| Crystal | Theory | Remark | Electron barrier [eV] |
|---|---|---|---|
| R-3 Pd20Te7(11-20) on R3m GeTe(11-20) | ML-r²SCAN+rVV10 with HSE06 band edges | this method failed a lab check | 0.7 |